Within ML-DFT (r2SCAN), Dy8InGa3Pt8 (R3m) is found to have a reflectance at 550 nm of 47 %.
Y3Mg2Zn7 (R-3m) was studied in ML-DFT (r2SCAN), where its reflectance at 550 nm equals 50 %.
La2Rh5Zn2Bi (P4/mbm) was studied in ML-DFT (r2SCAN), where its reflectance at 550 nm equals 51 %.
Within ML-r2SCAN+rVV10, La3InSb (Fmmm) is found to have a reflectance at 550 nm of 49 %.
SrLa9ZrIn6 (P-3m1) was studied in ML-DFT (r2SCAN), where its reflectance at 550 nm equals 58 %.
W2Ru5ScN2 (P4/mbm) was studied in ML-DFT (r2SCAN), where its reflectance at 550 nm equals 57 %.
Within ML-DFT (r2SCAN), IrPt3Zn4 (P2/m) is found to have a reflectance at 550 nm of 58 %.
Y2CoIr7Au6 (P63mc) was studied in ML-DFT (r2SCAN), where its reflectance at 550 nm equals 60 %.
BaMnAl3 (Pm-3m) was studied in ML-DFT (r2SCAN), where its reflectance at 550 nm equals 46 %.
Within ML-DFT (r2SCAN), GdZrTaGa6 (Cmmm) is found to have a reflectance at 550 nm of 53 %.
Within ML-r2SCAN+rVV10, BaAu2SnBi (I-4m2) is found to have a reflectance at 550 nm of 52 %.
Within ML-DFT (r2SCAN), La4PtAl (P3m1) is found to have a reflectance at 550 nm of 64 %.
Within ML-DFT (r2SCAN), Nb2CrGe (Fm-3m) is found to have a reflectance at 550 nm of 57 %.
TiNiAs2 (P63/mmc) was studied in ML-DFT (r2SCAN), where its reflectance at 550 nm equals 49 %.
Sc7BiSbAs4Se (I4/m) was studied in ML-DFT (r2SCAN), where its reflectance at 550 nm equals 40 %.
Within ML-DFT (r2SCAN), PuFe3B2 (P6/mmm) is found to have a reflectance at 550 nm of 53 %.
Within ML-DFT (r2SCAN), SrCaMn2Zn2 (P-3m1) is found to have a reflectance at 550 nm of 57 %.
Sr3SiSn9Au6 (C2/c) was studied in ML-DFT (r2SCAN), where its reflectance at 550 nm equals 58 %.
Ca2RhV (Amm2) was studied in ML-DFT (r2SCAN), where its reflectance at 550 nm equals 50 %.
Within ML-DFT (r2SCAN), Ba3Pt2Ni7 (R-3m) is found to have a reflectance at 550 nm of 52 %.
Within ML-DFT (r2SCAN), Mg4AuC2Sb (P-6m2) is found to have a reflectance at 550 nm of 47 %.
Sr7La4Bi12 (I4mm) was studied in ML-r2SCAN+rVV10, where its reflectance at 550 nm equals 41 %.
Dy4AgCd (F-43m) was studied in ML-DFT (r2SCAN), where its reflectance at 550 nm equals 56 %.
CuRh (Cmmm) was studied in ML-DFT (r2SCAN), where its reflectance at 550 nm equals 71 %.